Machine-learning estimates, not calculations

## baddeleyite-type hafnium oxide, Nb–Ag complex (Nb_{Hf}–Ag_{Hf})
ML-HSE06 results
remark: shallow levels aren't counted
transition level above valence band (-1/-2): 1.78 eV

## α-quartz silica, C–vacancy complex (C_{i}–V_{Si})
surrogate HSE06 results
remark: shallow levels aren't counted
transition level above valence band (0/-1): 4.51 eV

## α-alumina, Li–Fe complex (Li_{Al}–Fe_{Al})
ML-estimated HSE06 results
remark: shallow levels aren't counted
transition level above valence band (+2/+1): 0.36 eV